Rough figures, taken from calculations and perturbed at random

formula	space group	system	method	remark	-2/-4 level relative to the VBM [eV]
monoclinic HfO2	P21/c	nearest-neighbour configuration of Si on the Hf sublattice and the O monovacancy	approximate HSE06	some electrons of Si_Hf–v_O(-4) may be the host's own	4.72